{"formula": "melt-quenched amorphous Si0.62Al0.22Sc0.16O1.81", "xc": "ML-HSE06", "remark": "a learned potential made the glass", "estimated bandgap energy with band tails included [eV]": 5.68}